Approximate values: calculated results with some random noise added.

Property: metastable transition level ε(-3/-4) measured from the VBM; system: the V_O defect in wurtzite BeO (remark: some electrons of v_O(-4) may be the host's own; v_O(-4) has rearranged away from the named sites; v_O(-4) may not be converged; the host may rearrange around v_O(-4)); approximate HSE06 hybrid DFT value: 9.00 eV.
The metastable transition level ε(+5/+4) measured from the VBM that approximate r2SCAN meta-GGA assigns to C_O–Mg_Al in alpha-Al2O3 (No. 167) (remark: C_O–Mg_Al(+5) may not be converged) is about 1.04 eV.
The table lists the approximate HSE06 hybrid DFT metastable transition level ε(+5/+4) measured from the VBM for C_O–Sn_Hf in monoclinic HfO2 as about 0.5 eV.
Q: What is the approximate r2SCAN meta-GGA metastable transition level ε(-1/-2) measured from the VBM for Mg_Al–H_i in alpha-Al2O3? A: 4.5 eV.
With exchange and correlation described by approximate HSE06 hybrid DFT, the metastable transition level ε(-1/-2) measured from the VBM for Si on Al's site next to a vacancy of Al in rhombohedral LaAlO3 (R-3c) is about 0.27 eV.
Approximate HSE06 hybrid DFT metastable transition level ε(0/-1) measured from the VBM for C_O–Nb_Hf in baddeleyite-type HfO2: 2.6 eV.
In approximate r2SCAN meta-GGA, the metastable transition level ε(0/-1) measured from the VBM associated with F_O–O_i in ordered Hf0.5Zr0.5O2 (No. 7, ordered arrangement of the alloy atoms) (remark: the host may rearrange around F_O–O_i(0); F_O–O_i(-1) has rearranged away from the named sites) is about 0.79 eV.
The approximate r2SCAN meta-GGA functional places the metastable transition level ε(-2/-3) measured from the VBM for a vacancy of Zr next to interstitial H in HfZrO4 (Pc, an ordered alloy) at 0.5 eV.
Q: What is the approximate r2SCAN meta-GGA metastable transition level ε(0/-1) measured from the VBM for Al on Hf's site next to N on O's site in HfO2 (Pca21)? A: 1.80 eV.
In the case of Hf_Si–P_Si in β-Si3N4 (No. 176), the metastable transition level ε(-1/-2) measured from the VBM from approximate r2SCAN meta-GGA is 4.2 eV.
